Properties predicted by machine learning for real and hypothetical materials.

crystal; theory; interfacial energy [J/m^2]
GaP(001)/CrB interface; ML-r2SCAN; 2.04